Learned estimates of DFT results for real and hypothetical materials (not simulated directly):

[ML-r2SCAN+U shifted to the HSE06 gap] F18 Hf2 In5 Mo1 in P3̄m1, #164: refractive index at 589 nm (E ⊥ c) = 1.9
[ML-r2SCAN+rVV10] Au3 Ca4 Mg2 Pt1 Te7 in P2/m, #10: DOS at the Fermi level = 0.10 per eV per atom
[ML-r2SCAN+rVV10] Ge3NbSb23Se43 in R3: crystallographic density Dx = 5.5 g cm⁻³
[ML-r2SCAN+rVV10] Ag1 Se2 Sr1 Te1 Y1 in Cmcm, #63, at T = 300 K: phonon thermal conductivity (κph) = 1.5 W/mK
[ML-r2SCAN] Bi4 Mg1 Zn15 in P4/mmm, #123: imaginary part of the relative permittivity at 633 nm = 27
[ML-r2SCAN] Ca1 F14 Ga1 Rb7 Sr1 in P312, #149: conduction-band effective mass along c = 0.6 m₀
[ML-r2SCAN+SOC] Br24 Cs3 Ge3 Mg1 Rb1 Y4 in P312, #149: valence-band spin-splitting energy = 24.2 meV
[ML-r2SCAN+rVV10] MoSi₂(110) with a Cu(001) overlayer (remark: this method failed a lab check): contact angle = 52 degrees
[ML-r2SCAN+rVV10] LaWOxNy glass (La:W = 96:4, O:N = 60:40) (remark: a learned potential made the glass): mean coordination of the cations = 5.5
[ML-r2SCAN+U] Ba3 Mg1 O9 Os2 in C2, #5: largest phonon DOS gap = 53 cm-1
[ML-r2SCAN+rVV10] iridium ditelluride in R3m, #160: D(EF) with spin-orbit interaction = 0.55 per eV per atom
[ML-r2SCAN+rVV10] Im-3m W(110) on R3c LiNbO3(11-20): minimum atom–atom distance between film and substrate = 2.0 angstrom